Machine-learning estimates, not calculations

| Crystal | Symmetry | Case | Functional | Result |
|---|---|---|---|---|
| 4H-SiC | P63mc | Ga on Si's site next to Pt on C's site | ML-predicted DFT-HSE06 | binding energy (positive if they attract) (Fermi level at the conduction band's bottom) -0.41 eV |
| baddeleyite-type hafnium oxide | - | substitutional copper on the hafnium site paired with substitutional tungsten on the hafnium site | estimated DFT-HSE06 | binding energy (positive if they attract) (Cu_Hf(-3) + W_Hf(-1) → Cu_Hf–W_Hf(-4)) -0.37 eV |